# Predictions of a model fitted to DFT for known or invented materials

ML-HSE predicts that the (100) surface of orthorhombic NpCdO₄ (space group Cmmm, orthorhombic) (from the bulk band edges) has an ionization potential of 7.77 eV.
ML-HSE predicts that the (310) surface of cubic Au₃Rb₄Cl (space group Im-3m, cubic) (from the bulk band edges) has an ionization potential of 3.37 eV.
ML-HSE gives the (010) surface of orthorhombic LiSi₂As₃ (space group Cmc2₁, orthorhombic) (from the bulk band edges) an ionization potential of 5.28 eV.
ML-r²SCAN+U predicts that the (0001) surface of trigonal CrZnAgF₆ (space group P-31c, trigonal) (from the bulk band edges) has an ionization potential of 5.93 eV.
ML-HSE predicts that the (010) surface of triclinic Tl₈Rb₃Cs₉Br₃₆ (space group P-1, triclinic) (from the bulk band edges) has an ionization potential of 6.97 eV.
ML-HSE predicts that the (211) surface of cubic WCu₃O₆ (space group Pa-3, cubic) (from the bulk band edges) has an ionization potential of 7.89 eV.
ML-HSE predicts that the (02-21) surface of BaGe7As12 (space group R-3) (from the bulk band edges) has an ionization potential of 4.85 eV.
ML-r²SCAN+rVV10 predicts that the (112) surface of triclinic C₁₃H₁₅NO₂ (space group P-1, triclinic) (from the bulk band edges) has an ionization potential of 5.61 eV.
ML-r²SCAN gives the (1-40) surface of triclinic TlN₂O₆ (space group P1, triclinic) (from the bulk band edges) an ionization potential of 7.85 eV.
ML-r²SCAN gives the (01-12) surface of NaLaS2 (space group R-3m) (from the bulk band edges) an ionization potential of 5.41 eV.
ML-r²SCAN predicts that the (010) surface of SrCaYRuO6 (space group Pc) (from the bulk band edges) has an ionization potential of 5.59 eV.
ML-r²SCAN predicts that the (110) surface of cubic CuBr (space group F-43m, cubic) (from the bulk band edges) has an ionization potential of 5.14 eV.
ML-HSE predicts that the (001) surface of CsCdAsO4 (space group P21/m) (from the bulk band edges) has an ionization potential of 5.73 eV.
ML-HSE gives the (110) surface of MgCdS2 (space group Pmn21) (from the bulk band edges) an ionization potential of 6.94 eV.
ML-r²SCAN+rVV10 predicts that the (11-20) surface of Ba3YLaS6 (space group R-3c) (from the bulk band edges) has an ionization potential of 4.28 eV.
ML-HSE predicts that the (0001) surface of trigonal IrZrCaO₆ (space group P-31c, trigonal) (from the bulk band edges) has an ionization potential of 7.28 eV.
ML-r²SCAN gives the (0001) surface of Ca6Y2W3O18 (space group R-3m) (from the bulk band edges) an ionization potential of 5.76 eV.
ML-HSE gives the (101) surface of SrSc2O4 (space group Pnma) (from the bulk band edges) an ionization potential of 6.68 eV.
ML-r²SCAN predicts that the (111) surface of BaSrSbIrO6 (space group P-1) (from the bulk band edges) has an ionization potential of 3.80 eV.
ML-HSE gives the (100) surface of monoclinic Be₂SrBa₃Te₆ (space group C2/m, monoclinic) (from the bulk band edges) an ionization potential of 4.71 eV.
ML-HSE gives the (001) surface of Zn2P2O7 (space group C2/m) (from the bulk band edges) an ionization potential of 9.41 eV.
ML-r²SCAN+rVV10 predicts that the (010) surface of orthorhombic Al₂Ba₂Te₅ (space group Cmc2₁, orthorhombic) (from the bulk band edges) has an ionization potential of 5.42 eV.
ML-r²SCAN+U predicts that the (041) surface of orthorhombic FeEu₃O₆ (space group Cmc2₁, orthorhombic) (from the bulk band edges) has an ionization potential of 4.99 eV.
ML-r²SCAN predicts that the (01-13) surface of trigonal CuLaO₂ (space group P3m1, trigonal) (from the bulk band edges) has an ionization potential of 3.91 eV.